Properties predicted by machine learning for possibly hypothetical materials (not simulated directly).

* Li4Ca2MgSi2N6 in C2/m, (010) surface: ML-r²SCAN ionization potential (IP) 3.5 eV
* Ta3Ni2Rh2As4 in Pm: ML-r²SCAN bulk modulus K 182 GPa
* LuRuO4 in I4_1md: ML-HSE estimated band-gap energy 1.7 eV
* Ta in P6_3/mmc, dilute In_Ta: ML-r2SCAN+rVV10 heat of solution with respect to the pure elemental solute 0.4 eV
* InGaAs (43.75% In)–AlAsP (68.75% P) heterointerface, pseudomorphic on GaP(001): ML-HSE06+SOC (remark: this method failed a lab check) conduction band offset E_c(AlAs0.3125P0.6875) − E_c(In0.4375Ga0.5625As) -0.1 eV
* Sr2AgSi in P21/m: ML-r²SCAN plasma energy ħω_p 2.2 eV
* PbSn0.25Ti0.75O3–YAl0.5Sc0.5O3 heterointerface, pseudomorphic on Ba0.5Pb0.5TiO3(001): an ML model of a dielectric-dependent hybrid+SOC (remark: this method failed a lab check) valence band offset E_v(PbSn0.25Ti0.75O3) − E_v(YAl0.5Sc0.5O3) 1.0 eV
* Lu2Si2O7 in P4_32_12: ML-HSE estimated band-gap energy 6.9 eV
* MgSe–InAlAs (50% In) heterointerface, pseudomorphic on InP(110): ML-HSE06+SOC (remark: this method failed a lab check) conduction band offset E_c(In0.5Al0.5As) − E_c(MgSe) -0.4 eV
* La10Fe12Ge11As3P2 in R3: ML-r²SCAN bulk modulus K 78 GPa
* I4/mmm ZrAl3(001) on I23 Bi12SiO20(100), fit 3: ML-r2SCAN+rVV10 with HSE06 band edges (remark: this method failed a lab check) Schottky barrier height for electrons 0.7 eV
* Ge4SbSe7 in Cm: ML-r2SCAN+rVV10 estimated band-gap energy 0.0 eV